Machine-learning estimates, not calculations

When the Sn<sub>Si</sub>–H<sub>Si</sub> complex in 4H-SiC is calculated with surrogate hybrid DFT (HSE06) (remark: shallow levels aren't counted), the E(-1/-2) - E<sub>VBM</sub> is 1.76 eV. When C migration by the interstitial mechanism in HfO2 (Pca21) (polar orthorhombic, charge +2) is calculated with ML-predicted DFT (r2SCAN), the migration barrier is 1.05 eV.